Q: What does ML-r2SCAN+rVV10 with HSE06 band edges give for single-layer ZrSe3 in contact with Pt (100) (remark: this method failed a lab check)?
A: The Φ_Bn is 0.3 eV.

Task: estimate the ML-r2SCAN+rVV10 with HSE06 band edges result for single-layer PtTe2 in contact with NiSi2 (110) (remark: this method failed a lab check).
Answer: Φ_Bn 0.8 eV

Task: estimate the ML-r2SCAN+rVV10 with HSE06 band edges result for single-layer GaS in contact with Sc (10-10) (remark: this method failed a lab check).
Answer: Φ_Bn 1.7 eV

Q: What does ML-r2SCAN+rVV10 with HSE06 band edges give for monolayer InSe on As(01-12) (remark: this method failed a lab check)?
A: The Φ_Bn is 0.4 eV.

Task: estimate the ML-r2SCAN+rVV10 with HSE06 band edges result for monolayer SnS2 on Sb(01-12) (remark: this method failed a lab check).
Answer: Φ_Bn 0.2 eV

Q: What does ML-r2SCAN+rVV10 with HSE06 band edges give for single-layer BiOCl in contact with Ru (11-20) (remark: this method failed a lab check)?
A: The Φ_Bn is -0.3 eV.

Task: estimate the ML-r2SCAN+rVV10 with HSE06 band edges result for single-layer WSe2 in contact with Cr (110) (remark: this method failed a lab check).
Answer: Φ_Bn 0.8 eV

Q: What does ML-r2SCAN+rVV10 with HSE06 band edges give for single-layer ZrNCl in contact with W (110) (remark: this method failed a lab check)?
A: The Φ_Bn is 0.1 eV.

Q: What does ML-r2SCAN+rVV10 with HSE06 band edges give for single-layer BiOI in contact with graphite (remark: this method failed a lab check)?
A: The Φ_Bn is -0.1 eV.

Task: estimate the ML-r2SCAN+rVV10 with HSE06 band edges result for single-layer PdSe2 in contact with Y (0001) (remark: this method failed a lab check).
Answer: Φ_Bn 1.1 eV

Q: What does ML-r2SCAN+rVV10 with HSE06 band edges give for single-layer PbI2 in contact with ZrN (100) (remark: this method failed a lab check)?
A: The Φ_Bn is 0.5 eV.

Task: estimate the ML-r2SCAN+rVV10 with HSE06 band edges result for monolayer PtTe2 on Mg(10-10) (remark: this method failed a lab check).
Answer: Φ_Bn 0.8 eV

Q: What does ML-r2SCAN+rVV10 with HSE06 band edges give for single-layer MoSi2N4 in contact with Pd (100) (remark: this method failed a lab check)?
A: The Φ_Bn is 0.5 eV.

Q: What does ML-r2SCAN+rVV10 with HSE06 band edges give for single-layer SnS2 in contact with AuIn2 (111) (remark: this method failed a lab check)?
A: The Φ_Bn is 0.2 eV.

Task: estimate the ML-r2SCAN+rVV10 with HSE06 band edges result for monolayer ZrNCl on ZrTe2 (remark: this method failed a lab check).
Answer: Φ_Bn 0.4 eV

Q: What does ML-r2SCAN+rVV10 with HSE06 band edges give for single-layer SnS in contact with Nb2CS2 (remark: this method failed a lab check)?
A: The Φ_Bn is 1.9 eV.

Task: estimate the ML-r2SCAN+rVV10 with HSE06 band edges result for single-layer phosphorene in contact with Rh (111) (remark: this method failed a lab check).
Answer: Φ_Bn 0.5 eV

Task: estimate the ML-r2SCAN+rVV10 with HSE06 band edges result for single-layer MoSi2N4 in contact with PtTe (remark: this method failed a lab check).
Answer: Φ_Bn 1.1 eV

Q: What does ML-r2SCAN+rVV10 with HSE06 band edges give for single-layer ZrNCl in contact with Pd (100) (remark: this method failed a lab check)?
A: The Φ_Bn is 0.2 eV.

Q: What does ML-r2SCAN+rVV10 with HSE06 band edges give for monolayer HfSe2 on 1T-TaSe2 (remark: this method failed a lab check)?
A: The Φ_Bn is 0.3 eV.

Task: estimate the ML-r2SCAN+rVV10 with HSE06 band edges result for monolayer PtSe2 on CuZn(110) (remark: this method failed a lab check).
Answer: Φ_Bn 0.9 eV

Q: What does ML-r2SCAN+rVV10 with HSE06 band edges give for single-layer Sb2Te3 in contact with NiSi2 (110) (remark: this method failed a lab check)?
A: The Φ_Bn is -0.1 eV.

Q: What does ML-r2SCAN+rVV10 with HSE06 band edges give for single-layer WSi2N4 in contact with Sb (01-12) (remark: this method failed a lab check)?
A: The Φ_Bn is 1.1 eV.

Task: estimate the ML-r2SCAN+rVV10 with HSE06 band edges result for single-layer SnSe in contact with Al (111) (remark: this method failed a lab check).
Answer: Φ_Bn 0.6 eV